Surrogate-model predictions (not simulated directly)

With ML-r2SCAN meta-GGA, we obtain for MgPd14Bi (P4/mmm, No. 123) a wavelength (dip in reflectance) of 452 nm.
With ML-r2SCAN meta-GGA, we obtain for Zn4GeIn3 (P4/mmm, No. 123) a wavelength (dip in reflectance) of 626 nm.
Calculations on Sc3Ta2Mn5Ni5Ru5 (R-3m, No. 166) with ML-r2SCAN meta-GGA yield a wavelength (dip in reflectance) of 460 nm.
Calculations on Sr3Ca9Si2 (Immm, No. 71) with ML-r2SCAN meta-GGA yield a wavelength (dip in reflectance) of 466 nm.
With ML-r2SCAN+rVV10, we obtain for YLa2Sc2Ga2 (R-3m, No. 166) a wavelength (dip in reflectance) of 565 nm.
Calculations on Nb2PtS6 (C2/m, No. 12) with ML-r2SCAN+rVV10 yield a wavelength (dip in reflectance) of 610 nm.
Calculations on SrZn2GaGe (Imm2, No. 44) with ML-r2SCAN meta-GGA yield a wavelength (dip in reflectance) of 668 nm.
With ML-r2SCAN meta-GGA, we obtain for LaRhPt3B (P6/mmm) a wavelength (dip in reflectance) of 557 nm.